Neural-network predictions for possibly hypothetical materials (not simulated directly)

tetragonal AuInSe2 (I-42m) by ML-r2SCAN+rVV10, quasi-harmonic to first order → r2SCAN-calculated average linear thermal expansivity at T = 300 K 9.3 10⁻⁶/K
trigonal AlMoSbO6 (P-31c), (2-1-14) surface by ML-r2SCAN → energy of adsorption of CH3 (r²SCAN meta-GGA) -0.01 eV